Estimates, from a fitted model

# ML-estimated formation enthalpy [eV/atom]; ML-estimated heat conductivity [W/(m K)]; ML-estimated bulk modulus B [GPa]; ML-estimated shear modulus [GPa]
Nd2Pt15Ge2 -0.56 13.3 207 62
Co2AuSi -0.19 32.0 209 67
NbPt -0.62 45.8 245 126
ZrW8 -0.04 77 275 133
Ti7C3 -0.71 24.2 155 84
Br4PdTl2 -0.76 0.66 13.5 6.3
CeC -0.47 10.6 88 40.4
Mn2Ge2BiH9C3 0.00 2.15 24.4 14.6
DyPd2Cd -0.75 37.6 106 32.5
EuBr2 -2.38 1.02 28.8 12.5
LiAu -0.48 90 65 22.8
RbI0.97H0.03Br2 -1.09 0.423 9.3 4.65
LiC3 0.05 23.9 59 40.0
CsVZnAg2O5 -1.58 0.75 56 18.5
Eu0.93Sm0.07O2 -2.98 3.70 151 54
LiP2 -0.48 3.42 37.4 25.5
SiPb3 0.18 8.9 40.5 13.4
NaCaAs -1.02 2.60 40.9 27.7
tetragonal C2Fe (P42/mnm, No. 136) 0.27 48.5 216 112
Cu2SiO4 -1.79 5.4 96 54
EuNO4 -1.69 3.81 67 27.4
Pm-3m In1.49Pd0.51 -0.38 35.5 76 25.4
NaPt -0.26 70 83 35.9
K7Au5O2 -0.66 1.02 23.1 10.2
TaAl2 -0.27 22.4 152 90
ErNbO4 -3.46 2.92 180 67
PrCu3S4 -0.94 5.5 78 29.6
Ca5Tm2Ti2Nb2O17 -3.44 1.41 147 81
NbRu7 -0.11 43.4 296 164
MgSnF6 -3.20 6.3 17.0 30.5
orthorhombic KAlH2CO5 (Imma, No. 74) -2.06 1.90 43.7 29.8
As2Ca3 -1.28 2.84 44.5 24.8